| formula | method | remark | static dielectric constant |
|---|---|---|---|
| glassy Ge41S5Sb12Se42 | ML-r²SCAN | a learned potential made the glass | 21.8 |
| amorphous Zr85Si15 oxide | ML-r²SCAN | a learned potential made the glass | 20.2 |
| glassy As26In14Sb60 | ML-r²SCAN | a learned potential made the glass | 35.2 |
| glassy La0.41Hf0.4Bi0.19O1.7 | ML-r²SCAN | a learned potential made the glass | 23.0 |